Estimated by a model fitted to DFT

Ni₂In₃(0001) (P3̄m1)/Pd₄Se(110) (P4̄2₁c) stack | estimated r2SCAN+rVV10 | work of separation per unit area: 3.51 J/m^2
Ni₃S₂(213̄1) (R32)/CuFeO₂(011̄2) (R3̄m) stack | estimated r2SCAN+rVV10 (remark: this method failed a lab check: work of separation) | work of separation per unit area: 0.67 J/m^2
K(110) (Im3̄m)/NaI(110) (Fm3̄m) stack | estimated r2SCAN+rVV10 (remark: this method failed a lab check: work of separation) | work of separation per unit area: 0.3 J/m^2
C2/m AlNbO4(110) on Cc Cu2SiS3(010) | estimated r2SCAN+rVV10 | work of separation per unit area: 1.15 J/m^2
P-3m1 Ti2O(0001) on P63/mmc Zr2InN(0001) | estimated r2SCAN+rVV10 | work of separation per unit area: 4.11 J/m^2
TaRu(101) (P4/mmm)/Co₂Si(101) (Pnma) stack | estimated r2SCAN+rVV10 | work of separation per unit area: 5 J/m^2
Pnma LaBO3(101) on F-43m GaN(110) | estimated r2SCAN+rVV10 | work of separation per unit area: 1.13 J/m^2
ErMg(110) (Pm3̄m)/ScB₂(101̄1) (P6/mmm) stack | estimated r2SCAN+rVV10 | work of separation per unit area: 2.66 J/m^2
PdSb₂(111) (Pa3̄)/KPrTe₂(0001) (R3̄m) stack | estimated r2SCAN+rVV10 (remark: this method failed a lab check: work of separation) | work of separation per unit area: 0.54 J/m^2
CuZn(110)–bismite-structured Bi₂O₃(010) interface | estimated r2SCAN+rVV10 (remark: this method failed a lab check: a work of adhesion's change between two substrates) | interface separation energy: 0.63 J/m^2
TiW(100) (Fd3̄m) [bcc (100)]/YB₂(101̄0) (P6/mmm) stack | estimated r2SCAN+rVV10 | work of separation per unit area: 7.26 J/m^2
LiPb(011̄2) (R3̄m)/MgTi₂O₅(001) (Cmcm) stack | estimated r2SCAN+rVV10 (remark: this method failed a lab check: work of separation) | work of separation per unit area: 1.02 J/m^2
Pbcn Mo2C(010) on Pcca BiGaO3(010) | estimated r2SCAN+rVV10 (remark: this method failed a lab check: work of separation) | work of separation per unit area: 1.8 J/m^2
Ru(101̄0) (P6₃/mmc)/CuSe₂(010) (Pnnm) stack | estimated r2SCAN+rVV10 | work of separation per unit area: 2.68 J/m^2
ZnAl₂O₄(110) (Fd3̄m)/Cu₃NbSe₄(110) (P4̄3m) stack | estimated r2SCAN+rVV10 | work of separation per unit area: 0.87 J/m^2
Ga(010)–Y-ended aluminium diboride-structured YB₂(0001) interface | estimated r2SCAN+rVV10 (remark: this method has passed no lab check, and failed one on pairs that react) | interface separation energy: 2.59 J/m^2
TiIr₃(110) (Pm3̄m)/Cr₃C(011) (Pnma) stack | estimated r2SCAN+rVV10 | work of separation per unit area: 5.67 J/m^2
LaSb(100) (Fm3̄m)/AlInP₂(001) (P4̄m2) [zincblende (100)] stack | estimated r2SCAN+rVV10 (remark: this method failed a lab check: work of separation) | work of separation per unit area: 0.88 J/m^2
P4/mmm TiAl(110) on Cmcm DyCl3(010) | estimated r2SCAN+rVV10 (remark: this method failed a lab check: work of separation) | work of separation per unit area: 0.49 J/m^2
MnPS₃(001) (C2/m)/Mg₃Nb₆O₁₁(0001) (P3̄m1) stack | estimated r2SCAN+rVV10 | work of separation per unit area: 0.83 J/m^2
Im-3m Nb(100) on Fm-3m LaTe(100) | estimated r2SCAN+rVV10 | work of separation per unit area: 2.06 J/m^2
TaNi₃(010) (Pmmn)/LaNi₂(111) (Fd3̄m) stack | estimated r2SCAN+rVV10 | work of separation per unit area: 3.89 J/m^2
Ag₂BaS₂(0001) (P3̄m1)/Ca₂PI(0001) (R3̄m) stack | estimated r2SCAN+rVV10 | work of separation per unit area: 0.31 J/m^2
YB₂(101̄1) (P6/mmm)/TaSi₂(0001) (P6₄22) stack | estimated r2SCAN+rVV10 | work of separation per unit area: 3.06 J/m^2